Output of a DFT surrogate for materials that may not exist (not simulated directly):

compound & symmetry & system & method & E_form [eV] \\
\hline
orthorhombic Cr2HgLaO6 & Pmn2_1 & neutral La monovacancy (V_La), La-rich & ML-r2SCAN & 10.69 \\
tetragonal Na2O4TlV & I-42m & neutral O monovacancy (v_O), O-rich & ML-r2SCAN & 5.17 \\